Compound & Symmetry & Method & Electron polaron stabilization energy [meV] \\
\hline
KRbS₄Tb₂ & Cmme, no. 67 & ML-r2SCAN+rVV10 and r2SCAN & 71 \\
Ca2RuF8 & C2/m & ML-DFT (r2SCAN) & 335 \\
RbAuS2 & Pnma & ML-r2SCAN+rVV10 and r2SCAN & 30 \\
H₄I₄NSm & P2/c, no. 13 & ML-DFT (r2SCAN) & 98 \\